Estimates, from a fitted model

ML-estimated band-gap energy [eV]:
Pr$_{4}$S$_{2.8}$Se$_{0.2}$O$_{4}$: 2.50
Na$_{1.98}$K$_{0.02}$AgSb: 1.02
SrSi$_{2}$H$_{6}$O$_{8}$ [P2$_{1}$/c, monoclinic]: 6.97
Zn2.94Cd0.06As2S8: 2.39
Cs$_{2}$AgBiI$_{2}$Cl$_{4}$: 2.42
Pb$_{0.88}$Ba$_{0.12}$TiO$_{3}$: 3.58
Al0.99Cd0.01Sb0.96Te0.04: 1.66
Na3TmSi1.96C0.04O7: 5.92